Output of a DFT surrogate for possibly hypothetical materials (not first-principles results):

| formula | space group | system | method | remark | ΔHf (EF = E_VBM + Eg/2) [eV] |
|---|---|---|---|---|---|
| Ca7IrN6 | Ibam | Ta on Ir's site, in the growth that favours it most | ML-r²SCAN with HSE06 band edges | further charges may be stable | 1.30 |